Surrogate-model predictions for possibly hypothetical materials:

| Formula | Symmetry | System | Theory | Unrelaxed formation energy [eV] |
|---|---|---|---|---|
| strontium orthogermanate | Cmce | V_O⁰ center, under oxygen-rich conditions | ML-r²SCAN | 5.3 |
| CaTh5N6 | C2/m | V_Ca⁰ center, under calcium-rich conditions | ML-r²SCAN | 3.45 |